Neither calculated nor measured, every value below is a machine-learned model's estimate of what the named method would find. Some random noise has been added.

In this work, the defect binding energy (pair and separate parts all uncharged, positive means bound) for the Re-on-In substitution in the first coordination shell of a vacancy on the As sublattice in In0.5Ga0.5As, with In and Ga in alternate (001) planes (the real alloy is mostly random) at the surrogate HSE06 level is about -0.3 eV.
Entry for the Gd/SiGe(001) interface with the Mg_Si substitutional defect (remark: an idealized interface): surrogate r2SCAN bulk-to-interface transfer energy (dopant energy at the best interface site minus that in the semiconductor) = -2.2 eV.
The defect-defect binding energy that surrogate HSE06 assigns to a single Ni atom replacing Ge and substitutional vanadium on the Ge site on neighbouring sites in SiGe (F-43m) (remark: all defects neutral) is 1.4 eV.
With the surrogate HSE06 functional, the trap binding energy (last interstitial only, all species neutral, positive if trapped) for the complex formed when a single F interstitial joins the InV complex in silicon works out to 2.33 eV.
With surrogate HSE06, the association energy (energy released on pairing, with all species neutral) for the Ag_Ce substitutional defect as a nearest neighbour of a vacant O site in fluorite CeO2 is 3.68 eV.
With the surrogate HSE06 functional, the binding energy (cost of moving the two defects far apart, all species neutral) for a complex of Bi on the Si sublattice and interstitial B at nearest-neighbour separation in SiC (P63mc) works out to 0.48 eV.
Density functional theory with surrogate HSE06 puts the binding energy (cost of moving the two defects far apart, all species neutral) for the Au interstitial paired with O at an interstitial site at nearest-neighbour distance in SnO2 at 0.85 eV.
Going by surrogate HSE06, the neutral complex binding energy for InGaZnO4 containing the H-on-O substitution and La at a site normally held by In as nearest neighbours should be 0.0 eV.
For a vacancy decorated with four As on adjacent substitutional sites in silicon, the cluster binding energy (isolated neutral vacancy and dopants minus the neutral cluster) at the surrogate HSE06 level of theory is 7.1 eV.
